{"formula": "HfNi2Si2 on Si(001)", "xc": "ML-r2SCAN with HSE06 band edges", "remark": "this method failed a lab check", "n-type Schottky barrier height [eV]": 0.51}
{"formula": "NiSb2/InP(100) interface", "xc": "ML-r2SCAN with HSE06 band edges", "remark": "this method failed a lab check", "n-type Schottky barrier height [eV]": 0.50}